Estimates from a network trained on simulations for possibly hypothetical materials:

Task: estimate the ML-r²SCAN result for P3Si2 (space group P-1).
Answer: D_calc 2.35 g/cc

Task: estimate the ML-r²SCAN result for HfNiGe3 (space group Cmmm).
Answer: resistivity–mean free path product (ρλ) 25.5 ×10⁻¹⁶ Ω m²

Q: What does ML-r²SCAN give for FeSn2Zr (space group Cmcm)?
A: The V/N is 20.1 A^3/atom.

Task: estimate the ML-r²SCAN result for Cs3F12RbTi2 (space group C2/m).
Answer: D_calc 3.85 g/cc

Task: estimate the ML-r2SCAN+SOC result for CuO3Sr (space group Pbcm).
Answer: r2SCAN Eg w/ SOC 0.68 eV

Q: What does ML-r2SCAN+rVV10 give for GaInS2Te (space group I41md) (T/K = 300)?
A: The mode-heat-capacity-weighted average anharmonic linewidth as a percentage of frequency is 1.56.

Q: What does ML-r²SCAN give for Au2Ga2Ge2Y (space group R-3m)?
A: The single-crystal elastic constant C33 is 116 GPa.

Task: estimate the ML-r²SCAN result for RbBrO2F2 (space group Pca21).
Answer: formation energy with SOC -1.19 eV per atom

Q: What does ML-r²SCAN give for Sc2YZn9 (space group P4/mmm)?
A: The T_vis of a 10 nm film is 23.6 %.

Q: What does ML-r2SCAN+SOC give for Ac3ClO4 (space group P4/mmm)?
A: The r2SCAN Eg w/ SOC is 3.26 eV.

Q: What does ML-r²SCAN give for Ag3F2S (space group Immm)?
A: The R at λ = 650 nm is 33.6 %.

Task: estimate the ML-r²SCAN result for H3Al (space group P63/mmc).
Answer: single-crystal elastic constant C12 21 GPa

Task: estimate the ML-r2SCAN+rVV10 result for Ba5Sb2Si (space group Pnma).
Answer: magnetic moment 0.000 μ_B/atom

Task: estimate the ML-r²SCAN result for HfNiSn (space group F-43m).
Answer: max. atomic moment 0.166 μ_B

Q: What does ML-r²SCAN give for BCu3Ir2Pt3Sc2 (space group P3m1)?
A: The magnetic moment is 0.000 μ_B/atom.

Q: What does ML-r2SCAN+rVV10 shifted to the HSE06 gap give for Cl6NaPb2Rb (space group R3)?
A: The refractive index at 589 nm for light polarized along c is 1.92.

Q: What does ML-r²SCAN give for Mn3N8VZr4 (space group R-3m)?
A: The bulk modulus (K) is 212 GPa.

Task: estimate the ML-r²SCAN result for Co5NiTi4 (space group P4/mmm).
Answer: absorptive part ε2 of the complex permittivity for 633 nm light 23.3

Task: estimate the ML-r2SCAN+U result for SrMo(GaO3)2 (space group R-3).
Answer: spontaneous magnetization 0.092 T

Q: What does ML-r²SCAN give for HfPd5In2 (space group I4/mmm)?
A: The D_calc is 11.8 g/cc.

Q: What does ML-r²SCAN give for ordered Pt3In0.5Al0.5 (space group Fm-3m)?
A: The T_vis of a 10 nm film is 10.9 %.

Task: estimate the ML-r2SCAN with HSE06 band edges result for the BeCu/O-terminated diamond (110) contact (remark: this method failed a lab check).
Answer: barrier height ΦBp 2.06 eV

Q: What does ML-r2SCAN with HSE06 band edges give for a Fe-for-Nb substitution (FeNb) in columbite-type MgNb2O6 (at the chemical potential limit most favorable to the defect) (remark: further charges may be stable)?
A: The formation energy in the +2 charge state with the Fermi level at the valence band maximum is -0.24 eV.

Task: estimate the ML-r²SCAN result for FIr4O3Sr2 (space group P4mm).
Answer: resistivity–mean free path product (ρλ) 22.1 ×10⁻¹⁶ Ω m²